Machine-learning estimates (not simulated directly)

Q: What does ML-r2SCAN+rVV10 give for a Fm-3m TiC(100)/R-3m Sb₂Te₃(0001) stack?
A: The shortest distance across is 3.0 Å.

Task: estimate the ML-r2SCAN+rVV10 result for BeCu2O24 (P2/m).
Answer: bulk over shear modulus 2.1

Q: What does ML-r2SCAN meta-GGA give for Li₂ScFe₃Sn₄ (#115)?
A: The colour CIELAB (L*) is 76.

Task: estimate the ML-r2SCAN meta-GGA result for MoMn₂ (#12).
Answer: mean interband ε2 from 800 to 2500 nm 46